Estimated by a model fitted to DFT

At the estimated r2SCAN+rVV10 level, MoGe₂(001) (Pnma) grown on AlInN₂(110) (Pmc2₁) [wurtzite (10-10)] (remark: this method failed a lab check: work of separation) shows a work of separation of 2.1 J/m².

At the estimated r2SCAN+rVV10 level, a Pt(001) coating on K-terminated KMgF₃(001) (cubic perovskite structure) (remark: this method failed a lab check: a work of adhesion's change between two substrates) shows a work of separation of 0.4 J/m².

At the estimated r2SCAN+rVV10 level, Pm-3m HoTl(111) on R-3m PtTe(0001) shows a work of separation of 1.8 J/m².

At the estimated r2SCAN+rVV10 level, Fd-3m Y2Ti2O7(110) on Amm2 BaTiO3(010) shows a work of separation of 1.1 J/m².